* HgxCd1−xTe (x = 0.25)/CdSe1−xTex (x = 0.4375) interface, pseudomorphic on MgTe(001): ML-HSE06 with spin–orbit coupling (remark: this method failed a lab check) band offset CBM(CdSe0.5625Te0.4375) − CBM(Hg0.25Cd0.75Te) -0.06 eV
* Si1−xGex (x = 0.53125)/AlP interface, pseudomorphic on Ge(001): ML-HSE06 with spin–orbit coupling (remark: this method failed a lab check) band offset CBM(AlP) − CBM(Si0.46875Ge0.53125) -0.18 eV
* AlAs1−xSbx (x = 0.5)/In0.25Al0.75As0.875P0.125 interface, pseudomorphic on InP(001): ML-HSE06 with spin–orbit coupling (remark: this method failed a lab check) band offset CBM(In0.25Al0.75As0.875P0.125) − CBM(AlAs0.5Sb0.5) -0.14 eV
* CdS1−xTex (x = 0.9375)/CdTe interface, pseudomorphic on CdTe(001): ML-HSE06 with spin–orbit coupling (remark: this method failed a lab check) band offset CBM(CdTe) − CBM(CdS0.0625Te0.9375) 0.10 eV
* Zn0.3125Mg0.6875S0.0625Te0.9375/Hg0.5Cd0.5Se0.1875Te0.8125 interface, pseudomorphic on CdSe0.5Te0.5(001): ML-HSE06 with spin–orbit coupling (remark: this method failed a lab check) band offset CBM(Hg0.5Cd0.5Se0.1875Te0.8125) − CBM(Zn0.3125Mg0.6875S0.0625Te0.9375) -1.45 eV
* In0.625Al0.375As0.6875P0.3125/Zn0.5Mg0.5Se0.4375Te0.5625 interface, pseudomorphic on InP(001): ML-HSE06 with spin–orbit coupling (remark: this method failed a lab check) band offset CBM(Zn0.5Mg0.5Se0.4375Te0.5625) − CBM(In0.625Al0.375As0.6875P0.3125) 0.59 eV
* InxGa1−xAs (x = 0.3125)/GaAs1−xPx (x = 0.875) interface, pseudomorphic on GaP0.875Sb0.125(001): ML-HSE06 with spin–orbit coupling (remark: this method failed a lab check) band offset CBM(GaAs0.125P0.875) − CBM(In0.3125Ga0.6875As) 0.39 eV
* Hg0.5625Mg0.4375Se0.1875Te0.8125/Hg0.375Cd0.625S0.25Te0.75 interface, pseudomorphic on CdTe(001): ML-HSE06 with spin–orbit coupling (remark: this method failed a lab check) band offset CBM(Hg0.375Cd0.625S0.25Te0.75) − CBM(Hg0.5625Mg0.4375Se0.1875Te0.8125) -0.25 eV
* In0.25Al0.75As0.875P0.125/Si1−xGex (x = 0.625) interface, pseudomorphic on Ge(001): ML-HSE06 with spin–orbit coupling (remark: this method failed a lab check) band offset CBM(Si0.375Ge0.625) − CBM(In0.25Al0.75As0.875P0.125) -0.28 eV
* In0.5Ga0.5As0.9375Sb0.0625/InxGa1−xAs (x = 0.8125) interface, pseudomorphic on InP(001): ML-HSE06 with spin–orbit coupling (remark: this method failed a lab check) band offset CBM(In0.8125Ga0.1875As) − CBM(In0.5Ga0.5As0.9375Sb0.0625) -0.13 eV
* In0.3125Al0.6875As0.8125Sb0.1875/In0.5625Al0.4375As0.9375Sb0.0625 interface, pseudomorphic on InP(001): ML-HSE06 with spin–orbit coupling (remark: this method failed a lab check) band offset CBM(In0.5625Al0.4375As0.9375Sb0.0625) − CBM(In0.3125Al0.6875As0.8125Sb0.1875) -0.40 eV
* GaAs1−xSbx (x = 0.5)/In0.6875Ga0.3125As0.375P0.625 interface, pseudomorphic on AlAs0.875Sb0.125(110): ML-HSE06 with spin–orbit coupling (remark: this method failed a lab check) band offset CBM(In0.6875Ga0.3125As0.375P0.625) − CBM(GaAs0.5Sb0.5) -0.28 eV
* Ge/GaAs1−xSbx (x = 0.5625) interface, pseudomorphic on Si(110): ML-HSE06 with spin–orbit coupling (remark: this method failed a lab check) band offset CBM(GaAs0.4375Sb0.5625) − CBM(Ge) -0.06 eV
* InxAl1−xAs (x = 0.5)/InxGa1−xAs (x = 0.625) interface, pseudomorphic on InAs0.6875P0.3125(001): ML-HSE06 with spin–orbit coupling (remark: this method failed a lab check) band offset CBM(In0.625Ga0.375As) − CBM(In0.5Al0.5As) -0.59 eV
* CdSe0.9375Te0.0625/InAs on GaAs0.5625Sb0.4375(001): ML-HSE06 with spin–orbit coupling (remark: this method failed a lab check) band offset CBM(InAs) − CBM(CdSe0.9375Te0.0625) -0.17 eV
* Hg0.3125Cd0.6875Se0.375Te0.625/ZnxMg1−xTe (x = 0.0625) interface, pseudomorphic on CdTe(110): ML-HSE06 with spin–orbit coupling (remark: this method failed a lab check) band offset CBM(Zn0.0625Mg0.9375Te) − CBM(Hg0.3125Cd0.6875Se0.375Te0.625) 1.65 eV
* In0.125Ga0.875As0.6875Sb0.3125/In0.4375Al0.5Ga0.0625As0.75Sb0.25 interface, pseudomorphic on InP(001): ML-HSE06 with spin–orbit coupling (remark: this method failed a lab check) band offset CBM(In0.4375Al0.5Ga0.0625As0.75Sb0.25) − CBM(In0.125Ga0.875As0.6875Sb0.3125) 0.31 eV
* In0.875Ga0.125As0.4375P0.5625/In0.5Al0.5As on InP(001): ML-HSE06 with spin–orbit coupling (remark: this method failed a lab check) band offset CBM(In0.5Al0.5As) − CBM(In0.875Ga0.125As0.4375P0.5625) 0.42 eV
* Al0.375Ga0.625As0.0625Sb0.9375/AlAs on GaAs0.125Sb0.875(001): ML-HSE06 with spin–orbit coupling (remark: this method failed a lab check) band offset CBM(AlAs) − CBM(Al0.375Ga0.625As0.0625Sb0.9375) -0.48 eV
* AlP0.25Sb0.75/Zn0.5Cd0.5Se on ZnTe(001): ML-HSE06 with spin–orbit coupling (remark: this method failed a lab check) band offset CBM(Zn0.5Cd0.5Se) − CBM(AlP0.25Sb0.75) -0.72 eV
* CdTe/AlSb interface, pseudomorphic on ZnTe(110): ML-HSE06 with spin–orbit coupling (remark: this method failed a lab check) band offset CBM(AlSb) − CBM(CdTe) 0.46 eV
* AlAs/Al0.875Ga0.125As0.125P0.875 on AlAs(001): ML-HSE06 with spin–orbit coupling (remark: this method failed a lab check) band offset CBM(Al0.875Ga0.125As0.125P0.875) − CBM(AlAs) -0.34 eV
* Zn0.3125Cd0.6875Se/In0.375Al0.625As0.875Sb0.125 on InAs(110): ML-HSE06 with spin–orbit coupling (remark: this method failed a lab check) band offset CBM(In0.375Al0.625As0.875Sb0.125) − CBM(Zn0.3125Cd0.6875Se) 0.33 eV
* Zn0.75Cd0.25S0.75Te0.25/In0.25Ga0.75As0.5P0.5 interface, pseudomorphic on GaAs0.4375Sb0.5625(110): ML-HSE06 with spin–orbit coupling (remark: this method failed a lab check) band offset CBM(In0.25Ga0.75As0.5P0.5) − CBM(Zn0.75Cd0.25S0.75Te0.25) -0.21 eV
* InxGa1−xAs (x = 0.625)/Al0.25Ga0.75As0.25Sb0.75 interface, pseudomorphic on GaSb(001): ML-HSE06 with spin–orbit coupling (remark: this method failed a lab check) band offset CBM(Al0.25Ga0.75As0.25Sb0.75) − CBM(In0.625Ga0.375As) 0.80 eV
* Ge/Si0.3125Ge0.625Sn0.0625 interface, pseudomorphic on Si0.5Ge0.5(001): ML-HSE06 with spin–orbit coupling (remark: this method failed a lab check) band offset CBM(Si0.3125Ge0.625Sn0.0625) − CBM(Ge) -0.13 eV
* InAs/Zn0.1875Cd0.8125Se0.9375Te0.0625 interface, pseudomorphic on In0.625Al0.375As(001): ML-HSE06 with spin–orbit coupling (remark: this method failed a lab check) band offset CBM(Zn0.1875Cd0.8125Se0.9375Te0.0625) − CBM(InAs) 0.29 eV
* Ge/Si1−xGex (x = 0.21875) interface, pseudomorphic on In0.8125Ga0.1875P(001): ML-HSE06 with spin–orbit coupling (remark: this method failed a lab check) band offset CBM(Si0.78125Ge0.21875) − CBM(Ge) -0.38 eV
* InxGa1−xAs (x = 0.875)/MgS1−xTex (x = 0.4375) interface, pseudomorphic on In0.125Ga0.875As(001): ML-HSE06 with spin–orbit coupling (remark: this method failed a lab check) band offset CBM(MgS0.5625Te0.4375) − CBM(In0.875Ga0.125As) 1.21 eV
* In0.9375Ga0.0625As0.9375Sb0.0625/InxAl1−xSb (x = 0.4375) interface, pseudomorphic on GaSb(001): ML-HSE06 with spin–orbit coupling (remark: this method failed a lab check) band offset CBM(In0.4375Al0.5625Sb) − CBM(In0.9375Ga0.0625As0.9375Sb0.0625) 1.37 eV
* AlAs/InxAl1−xAs (x = 0.6875) interface, pseudomorphic on In0.125Al0.875As(001): ML-HSE06 with spin–orbit coupling (remark: this method failed a lab check) band offset CBM(In0.6875Al0.3125As) − CBM(AlAs) -0.32 eV
* In0.25Al0.125Ga0.625As/Al0.125Ga0.875As0.6875Sb0.3125 interface, pseudomorphic on In0.5Al0.5As(001): ML-HSE06 with spin–orbit coupling (remark: this method failed a lab check) band offset CBM(Al0.125Ga0.875As0.6875Sb0.3125) − CBM(In0.25Al0.125Ga0.625As) 0.23 eV